Compound & Space group & System & Theory & Remark & Result \\
\hline
Zn2Ag2TmV3O12 & Cc & - & ML-HSE06 & 4f levels left out & estimated least direct gap 3.8 eV \\
Hf2MgRu & P4/mmm & - & ML-r2SCAN & - & Poisson ratio 0.25 \\
Cd$_{0.5}$Zn$_{0.5}$Se/In$_{0.1875}$Al$_{0.8125}$As$_{0.75}$Sb$_{0.25}$ interface on InP(001) & - & - & ML-HSE06+SOC & - & estimated second layer's gap 1.7 eV \\
ZnRh$_3$In$_2$ & P$\bar{3}$m1 & - & ML-r2SCAN & - & reflectance (550 nm) 52 % \\
LaSb & P42/mmc & (101) surface & ML-r2SCAN+rVV10 & - & tensile surface stress averaged over directions 1.0 N/m \\
Y$_4$VTeSe$_2$ & P2/m & - & ML-r2SCAN+rVV10 & - & sunlight absorbed by an opaque piece 58 % \\
silver gallium sulfide & I$\bar{4}$2d & S vacancy, growth conditions most conducive to defect formation & ML-r2SCAN+rVV10 with HSE06 band edges & further charges may be stable & formation energy with Fermi level at valence band top (charge -1) 3.4 eV \\
Sc3InO & Cmcm & - & ML-r2SCAN & - & Debye temperature of the mean phonon frequency 420 K \\
Cu$_7$Co$_{17}$O$_{32}$ & P$\bar{4}$m2 & - & ML-r2SCAN+U & - & estimated least direct gap 0.9 eV \\
SrPb$_3$F$_8$ & I4/mmm & for T = 300 K & ML-r2SCAN & - & four phonon percent of heat carrying phonons scattering 14 \\
V$_2$ZnSi$_3$ & Pmmn & - & ML-r2SCAN & - & interband ε2 (0.5 eV) 40 \\
CrVWO7 & P-1 & - & ML-HSE06 & - & birefringence 0.09 \\
Ba$_4$Al$_6$O$_{13}$ & R32 & - & ML-r2SCAN & - & estimated least direct gap slope with log volume -3.9 eV \\
HfPd$_2$Au$_2$ & P$\bar{4}$3m & - & ML-r2SCAN & - & interband ε2 (5 eV) 9 \\
ScFe3C & Pm-3m & - & ML-r2SCAN & - & unscreened plasma energy of free electrons 2.8 eV \\
Pm-3m BaZrO3(110) on R-3m RbNdO2(10-14) & - & - & ML-r2SCAN+rVV10 with HSE06 band edges & 4f levels left out & conduction offset (film less substrate) -1.0 eV \\
Y5Pt4Al & P4/mmm & - & ML-r2SCAN & - & mean interband ε2 from 800 to 2500 nm 26 \\
Al15PdTe15 & Pmm2 & - & ML-r2SCAN & - & cohesive energy 3.4 eV/atom \\
MnAg8In2 & Immm & - & ML-r2SCAN & - & states at the Fermi level 0.30 per eV per atom \\
Ra$_2$UMn$_4$V$_2$O$_{14}$ & Fm$\bar{3}$m & - & ML-r2SCAN+U shifted to the HSE06 gap & - & direct absorption at 589 nm 0 per μm \\
LiCaNbO4 & P31c & at 300 K & ML-r2SCAN & - & lattice thermal conductivity (c) 3.1 W/(m K) \\
InWSe$_2$ & P$\bar{6}$m2 & - & ML-r2SCAN & - & interband ε2 (1.5 eV) 8 \\
Sr$_2$Cu$_2$O$_3$ & C2/m & - & ML-HSE06 & - & birefringence 0.09 \\
ScHfPdPt & F-43m & - & ML-r2SCAN & - & interband ε2 (0.5 eV) 66 \\